Machine-learning estimates, not calculations

crystal; space group; case; method; remark; result
4H-SiC; P63mc; nearest-neighbour configuration of Ag on the Si sublattice and interstitial Si; surrogate HSE06; shallow levels aren't counted; (+2/+1) level measured from the valence band maximum 0.03 eV
Si2N2O; Cmc21; nearest-neighbor pair of an O interstitial and substitutional N on the O sublattice; estimated HSE06; -; binding energy (positive if they attract) (between neutral defects) 1.26 eV
alpha-Al2O3; -; V_Al-Na_i complex; surrogate HSE06; -; energy lowering upon pairing, v_Al(+2) + Na_i(+1) → v_Al–Na_i(+3) 0.48 eV
Si-I; -; Cl_i-Co_i pair; surrogate HSE06; -; binding energy (positive if they attract) (between neutral defects) 0.93 eV
HfZrO4; Pc; Fe substituting for Hf directly beside the C-on-O substitution, an ordered alloy; ML-HSE06; -; binding energy of the pair in charge state +4 3.23 eV
low quartz (SiO2); -; N on O's site next to interstitial O; ML-estimated HSE06; shallow levels aren't counted; thermodynamic charge transition level (+1/0) from the valence band 1.83 eV
monoclinic ZrO2; P21/c; vacancy on the Zr sublattice as a nearest neighbour of an interstitial N atom; ML-predicted HSE06; -; binding energy of the complex formed via v_Zr(-1) + N_i(+2) → v_Zr–N_i(+1) 4.06 eV
bixbyite Y2O3; -; complex of an Al_Y substitution and As on the Y site; ML-estimated HSE06; -; binding energy, neutral complex from neutral partners 0.58 eV
HfO2; Pca21; Ag_Hf substitution paired with a missing O atom; estimated HSE06; shallow levels aren't counted; transition level above valence band (-3/-4) 5.75 eV
wurtzite GaN; -; complex of barium on the gallium site and a lithium interstitial; estimated HSE06; -; binding energy with pair and constituents neutral 3 eV
zinc-blende ZnTe; -; Ca on Zn's site next to Ga on Zn's site; ML-estimated HSE06; -; E_B (neutral) 0.11 eV
AlN; -; Ti_int, q = +1, wurtzite; surrogate r2SCAN; -; energy barrier for diffusion (excluding formation) 2 eV